Neural-network predictions for materials that may not exist (not simulated directly):

* cubic GaAs(100) with an orthorhombic Ni2Ge(001) overlayer: ML-r2SCAN+rVV10 with HSE06 band edges (remark: this method failed a lab check) electron injection barrier 0.97 eV